ML-r²SCAN predicts that Mg3Pd2ZnP3 (P-62m) has a formation energy per atom of -0.59 eV per atom. ML-r2SCAN+D4 predicts that Ti3BN (No. 63) has a formation energy per atom of -1.23 eV per atom.